# Predictions of a model fitted to DFT for materials that may not exist (not first-principles results)

Within ML-r²SCAN, Sc2AgLiSe4 (space group P2/m, No. 10) is found to have a hole mass of 0.47 m_e. Within ML-r²SCAN, Rb4BiSbI10O30 (space group C2, No. 5) is found to have a hole mass of 8.2 m_e. Within ML-r²SCAN, ordered Sn0.5Si0.5AsO4 (space group C2/m, No. 12) is found to have a hole mass of 2.31 m_e. Within ML-r²SCAN, Ca4BaAs2O9 (space group P2_1/c, No. 14) is found to have a hole mass of 6.5 m_e. Within ML-r2SCAN+U+rVV10, Mn4CsNCl6 (space group P6_3/m, No. 176) is found to have a hole mass of 8.4 m_e. ZnBeS2 (space group Pmn21) was studied in ML-HSE06 with spin-orbit coupling where it matters, averaged at 300 K, over all directions, where its mean hole mass in HSE06 equals 0.67 mₑ. Within ML-r2SCAN+rVV10, Sn2AgCsI12 (space group R-3, No. 148) is found to have a hole mass of 2.22 m_e. Gd2Te3 (space group Pcca, No. 54) was studied in ML-r²SCAN, where its hole mass equals 0.48 m_e. Ra3Al2H6P6O18 (space group R-3, No. 148) was studied in ML-r²SCAN, where its hole mass equals 5.6 m_e. HfAsO4F (space group C2/m, No. 12) was studied in ML-r²SCAN, where its hole mass equals 5.6 m_e. PuRb2I6 (space group Fm-3m, No. 225) was studied in ML-r2SCAN+rVV10, where its hole mass equals 1.34 m_e. ordered HfGe0.4Si0.6O4 (space group I4_1/amd, No. 141) was studied in ML-r²SCAN, where its hole mass equals 4.7 m_e. Within ML-r2SCAN+U, V2OCl4 (space group Cmce) is found to have a hole mass of 8.0 m_e. Within ML-r2SCAN+rVV10, C20H15BrO3S (space group P2_1, No. 4) is found to have a hole mass of 9.9 m_e. Within ML-r²SCAN, Ge8SbCl8F7 (space group Cc, No. 9) is found to have a hole mass of 3.6 m_e. Within ML-r²SCAN, Zn2MgFr3F9 (space group Pmna, No. 53) is found to have a hole mass of 4.5 m_e. FrAtCl2 (space group R-3m, No. 166) was studied in ML-r2SCAN+rVV10, where its hole mass equals 1.98 m_e. C6H12PON3 (space group R3m, No. 160) was studied in ML-r2SCAN+rVV10, where its hole mass equals 4.2 m_e. Within ML-r²SCAN, Al3LiGeSb2 (space group Imm2, No. 44) is found to have a hole mass of 0.40 m_e. Within ML-r²SCAN, NiGeO3 (space group R-3, No. 148) is found to have a hole mass of 7.0 m_e. BaSr2UO6 (space group Pc) was studied in ML-r2SCAN+U, where its hole mass equals 5.0 m_e. Within ML-r2SCAN+rVV10, Hf6C12Br10O15 (space group P1, No. 1) is found to have a hole mass of 7.3 m_e. Within ML-r2SCAN+U, BiSe2O8 (space group P1, No. 1) is found to have a hole mass of 9.5 m_e. Within ML-r2SCAN+rVV10, Si15H15Cl2N3O4 (space group P-1, No. 2) is found to have a hole mass of 4.3 m_e.